Surrogate-model predictions

MoSi$_2$(110) (I4/mmm)/W$_2$C(010) (Pbcn) interface / estimated r2SCAN+rVV10 / ideal work of separation: 4.67 J/m²
PbF$_2$(111) (Fm$\bar{3}$m)/CuGaO$_2$(01$\bar{1}$2) (R$\bar{3}$m) interface / estimated r2SCAN+rVV10 / ideal work of separation: 0.81 J/m²
YCu$_5$(10$\bar{1}$0) (P6/mmm)/TaIr$_3$(111) (Pm$\bar{3}$m) interface / estimated r2SCAN+rVV10 / ideal work of separation: 3.91 J/m²
LaGa$_2$(0001) (P6/mmm)/MoN(11$\bar{2}$0) (P6$_3$mc) interface / estimated r2SCAN+rVV10 / ideal work of separation: 2.7 J/m²
ScGe(001) (Cmcm)/TmMg(100) (Pm$\bar{3}$m) interface / estimated r2SCAN+rVV10 / ideal work of separation: 2.35 J/m²
RbAu(110) (Pm$\bar{3}$m)/KO(110) (Cmce) interface / estimated r2SCAN+rVV10 / ideal work of separation: 0.43 J/m²
ThTe(111) (Pm$\bar{3}$m)/Ca$_4$As$_2$O(001) (I4/mmm) interface / estimated r2SCAN+rVV10 (remark: this method failed a lab check: work of separation) / ideal work of separation: 1.21 J/m²
SrO(100) (Fm$\bar{3}$m)/IrP$_3$(100) (Im$\bar{3}$) interface / estimated r2SCAN+rVV10 / ideal work of separation: 0.94 J/m²
W(110) (Pm$\bar{3}$n)/TaP(001) (I4$_1$md) interface / estimated r2SCAN+rVV10 / ideal work of separation: 5.21 J/m²
Cr(110) (Im$\bar{3}$m)/BaTiO$_3$(210) (P4mm) interface / estimated r2SCAN+rVV10 (remark: this method failed a lab check: work of separation) / ideal work of separation: 2.17 J/m²
Pm-3m LaPb3(100) on Pnma MoGe2(101) / estimated r2SCAN+rVV10 / ideal work of separation: 2.19 J/m²
Th(111) (Fm$\bar{3}$m)/HfRu(110) (Pm$\bar{3}$m) interface / estimated r2SCAN+rVV10 / ideal work of separation: 3.23 J/m²
Ti$_3$Al(0001) (P6$_3$/mmc)/Ca$_2$Ge(100) (Pnma) interface / estimated r2SCAN+rVV10 (remark: this method failed a lab check: work of separation) / ideal work of separation: 1.57 J/m²
TeO$_2$(101) (P4$_1$2$_1$2)/SrCaSi(100) (Pnma) interface / estimated r2SCAN+rVV10 / ideal work of separation: 2.4 J/m²
P-3m1 Er2O2Se(01-11) on Pbca ZnAs(001) / estimated r2SCAN+rVV10 / ideal work of separation: 0.69 J/m²
CuAu(001) (P4/mmm)/Mg$_2$SiO$_4$(100) (Pnma) interface / estimated r2SCAN+rVV10 (remark: this method failed a lab check: work of separation) / ideal work of separation: 1.3 J/m²
fluorite-structured CeO$_2$(111)–Al(001) interface / estimated r2SCAN+rVV10 (remark: this method failed a lab check: a work of adhesion's change between two substrates) / ideal work of separation: 1.82 J/m²
Pt(111) (Fm$\bar{3}$m)/NbTe$_4$(110) (P4/mcc) interface / estimated r2SCAN+rVV10 / ideal work of separation: 1.62 J/m²
HfB$_2$(0001) (P6/mmm)/ThTe(111) (Pm$\bar{3}$m) interface / estimated r2SCAN+rVV10 / ideal work of separation: 3.92 J/m²
PtCoO$_2$(01$\bar{1}$2) (R$\bar{3}$m)/TiO(201) (C2/m) interface / estimated r2SCAN+rVV10 / ideal work of separation: 2.98 J/m²
Ge(111) (Fd$\bar{3}$m)/CsBr(110) (Pm$\bar{3}$m) interface / estimated r2SCAN+rVV10 / ideal work of separation: 0.36 J/m²
Au(100) (Fm$\bar{3}$m)/BaF$_2$(111) (Fm$\bar{3}$m) interface / estimated r2SCAN+rVV10 (remark: this method failed a lab check: work of separation) / ideal work of separation: 0.48 J/m²
TiTe$_2$(0001) (P$\bar{3}$m1)/BN(111)B (F$\bar{4}$3m) interface / estimated r2SCAN+rVV10 (remark: this method failed a lab check: work of separation) / ideal work of separation: 0.67 J/m²
V$_3$Ge(100) (Pm$\bar{3}$n)/Mo$_3$Ga(100) (Pm$\bar{3}$n) interface / estimated r2SCAN+rVV10 / ideal work of separation: 5.05 J/m²
Lu(0001) (P6$_3$/mmc)/KBrO$_3$(11$\bar{2}$0) (R3m) interface / estimated r2SCAN+rVV10 (remark: this method failed a lab check: work of separation) / ideal work of separation: 8.55 J/m²
Sc$_5$Ge$_3$(0001) (P6$_3$/mcm)/Rh(100) (Fm$\bar{3}$m) interface / estimated r2SCAN+rVV10 / ideal work of separation: 4.24 J/m²
Nb$_3$Sn(100) (Pm$\bar{3}$n)/HfSiS(001) (P4/nmm) interface / estimated r2SCAN+rVV10 / ideal work of separation: 1.47 J/m²
Pm-3m BaNbO3(100) on Cmcm YGe(010) / estimated r2SCAN+rVV10 / ideal work of separation: 2.8 J/m²
TiSe(10$\bar{1}$0) (P6$_3$/mmc)/SmRh(110) (Pm$\bar{3}$m) interface / estimated r2SCAN+rVV10 / ideal work of separation: 1.86 J/m²
Ti$_4$O$_5$(101) (I4/m)/Ag$_3$AsS$_4$(010) (Pmn2$_1$) interface / estimated r2SCAN+rVV10 (remark: this method failed a lab check: work of separation) / ideal work of separation: 3.63 J/m²
P42/mnm IrO2(101) on Fm-3m AcH2(110) / estimated r2SCAN+rVV10 / ideal work of separation: 2.52 J/m²
P63/mmc BN(0001) on C2/c ZnSiO3(100) / estimated r2SCAN+rVV10 / ideal work of separation: 0.57 J/m²